Predictions of a model fitted to DFT for possibly hypothetical materials

1. CaYAlO₄ (CALYO) in Cmcm, no. 63: ML-r²SCAN shifted to the HSE06 gap with spin–orbit coupling lowest photon energy with direct absorption coefficient α_dir ≥ 1 μm⁻¹ 5.6 eV
2. Ca₆La₂NiBi₃Pd₆ in P2/m, no. 10: ML-r2SCAN ε_2^inter(0.75 eV) 22
3. Ir₅CrSb₂ in P4̄m2, no. 115: ML-r2SCAN C11 444 GPa
4. CsGa7Sb7As in P21, at 300 K: ML-r2SCAN specific-heat-weighted anharmonic phonon linewidth in percent of frequency 0.9
5. (NO)F·3HF in Cc, no. 9: ML-r²SCAN+U constant-volume specific heat (Cv, 298 K) 1.2 J g⁻¹ K⁻¹
6. La₃NiRh₆Si₂ in R3̄m, no. 166: ML-r2SCAN unscreened Drude plasma frequency ħω_p 3.3 eV
7. Ca4MgAu2 in R-3m: ML-r2SCAN ε_2^inter(0.5 eV) 82
8. Rb₂LiTh₂AgTe₆ in Cmcm, no. 63: ML-r²SCAN with spin–orbit coupling conduction-band spin-splitting constant α 0.000 eV Å
9. GeC (germanium carbide) in P3m1, no. 156, interstitial carbon: ML-HSE06 (remark: further charges may be stable) (−/0) acceptor level below the conduction band 0.4 eV
10. Ga₄GeS₄ (100) surface in Pa3̄, no. 205: ML-r2SCAN half the trace of the surface stress tensor (tensile positive) -0.2 N/m
11. Ni₂In₂Se₅ in P3̄m1, no. 164, absolute temperature 300 K: ML-r²SCAN+rVV10 ω at 50% κ_ph accumulation 46 1/cm
12. thorium mononitride (111)/lithium zinc nitride (110) stack: ML-r²SCAN+rVV10 shortest interatomic distance across the interface 2.3 Å